Estimates, from a fitted model

Columns: ML-estimated lattice parameter c [Å]; ML-estimated volume per atom [Å³]; ML-estimated shear modulus [GPa]
Er₂PO₂ [I4/mmm] 12.13, 16.6, 43.2
GdCr₀.₉W₀.₁O₄ (gadolinium chromium tungsten oxide) [I4₁/amd] 6.78, 13.7, 48.5
Lu0.55Nd0.45VO4 [I41/amd] 6.38, 13.6, 49.5
intermetallic GdNi₄.₃₃Pd₀.₆₇ [P6/mmm] 5.07, 14.1, 67
NdGe2Pd2 [P4/nmm] 9.47, 18.5, 41.9
Ni₂Te₃ (nickel telluride) [R3̄m] 15.50, 21, 28.6
intermetallic KIn₉Pt₂ [P6/mmm] 4.773, 25, 23.7
BSe3O3F15 [P63/m] 8.39, 14.5, 6.6